Within ML-DFT-HSE06, BaGe₃O₆ in No. 12 is found to have a predicted band gap of 4.34 eV.
Within ML-DFT-HSE06, Y₆SiGeTeSe₃ in No. 12 is found to have a predicted band gap of 0.00 eV.